Estimated by a model fitted to DFT

Formula	Functional	Work of separation [J/m²]
TaN(10-11) (P-6m2)/LuMg(100)	ML-estimated r²SCAN+rVV10	3.47
Sb(0001)/NbP(103)	ML-estimated r²SCAN+rVV10	0.87